Estimated by a model fitted to DFT

Compound & Space group & System & Functional & Remark & Result \\
\hline
orthorhombic YF3 & - & interstitial As (As_i) diffusion, +5 charge state & ML-r²SCAN & - & migration barrier 2.33 eV \\
4H-SiC & - & defect pair of an Al-on-Si substitution and Cu in an interstitial position & ML-predicted HSE06 & - & complex binding energy (energy released on pairing) for Fermi energy at mid-gap 0.85 eV \\
ZnS & F-43m & As migration by the interstitial mechanism, zinc-blende, charge -1 & ML-predicted HSE06 & - & migration barrier 0.79 eV \\
wurtzite GaN & P63mc, no. 186 & defect pair of a Hf-on-Ga substitution and a Li-on-Ga substitution & estimated HSE06 & - & complex binding energy (energy released on pairing) for Fermi energy at the valence band edge 0.24 eV \\
rutile TiO2 & - & interstitial Mn (Mn_i) diffusion, +2 charge state & ML-estimated r²SCAN & - & migration barrier 0.85 eV \\
tetragonal ZrSiO4 & I41/amd, no. 141 & defect pair of a Li-on-Zr substitution and a Sn-on-Si substitution & ML-HSE06 & shallow levels aren't counted & trap depth E_c − E_t (-1/-3) 4.66 eV \\
alpha-quartz SiO2 & - & defect pair of a Fe-on-Si substitution and a Ge-on-Si substitution & surrogate HSE06 & shallow levels aren't counted & trap depth E_c − E_t (-1/-2) 0.03 eV \\
rhombohedral LaAlO3 & R-3c & Y on Al's site next to interstitial N & ML-predicted HSE06 & - & complex binding energy (energy released on pairing) for Y_Al (q = 0) + N_i (q = -1) -> (Y_Al–N_i) (q = -1) 0.29 eV \\
beta-Ga2O3 & C2/m, no. 12 & defect pair of a Mo-on-Ga substitution and a Sc-on-Ga substitution & ML-HSE06 & shallow levels aren't counted & trap level E_t − E_v (+2/+1) 2.04 eV \\
sinoite (Si2N2O) & - & defect pair of a K-on-Si substitution and a N self-interstitial & ML-HSE06 & shallow levels aren't counted & trap level E_t − E_v (-2/-3) 4.55 eV \\
monoclinic HfO2 & P21/c, no. 14 & defect pair of a Ba-on-Hf substitution and Be in an interstitial position & ML-HSE06 & - & complex binding energy (energy released on pairing) for Fermi level at the host's own trapped hole's level -0.2 eV \\
B4 ZnO & - & defect pair of a Sc-on-Zn substitution and a vacancy on the O sublattice & estimated HSE06 & - & complex binding energy (energy released on pairing) for Sc_Zn (q = +1) + V_O (q = 0) -> (Sc_Zn–V_O) (q = +1) -0.37 eV \\
ZB InP & - & defect pair of a Sc-on-In substitution and Na in an interstitial position & ML-HSE06 & - & complex binding energy (energy released on pairing) for neutral pair from neutral constituents 0.03 eV \\
tetragonal ZrO2 & - & interstitial Mn (Mn_i) diffusion, +3 charge state & estimated HSE06 & - & migration barrier 2.1 eV \\
zinc-blende GaAs & F-43m, no. 216 & defect pair of a Fe-on-Ga substitution and a N-on-As substitution & ML-predicted HSE06 & - & complex binding energy (energy released on pairing) for neutral pair from neutral constituents 0.24 eV \\
diamond (C) & - & defect pair of substitutional Al and F in an interstitial position & ML-predicted HSE06 & shallow levels aren't counted & trap level E_t − E_v (0/-1) 1.68 eV \\